Calculated results with some random noise added

## θ-Al2O3, substitutional silicon on the aluminum sublattice beside substitutional magnesium on the aluminum sublattice
approximate HSE06 results
stabilization energy of the pair in Mg_Al(-1) + Si_Al(+1) → Mg_Al–Si_Al(0): 0.49 eV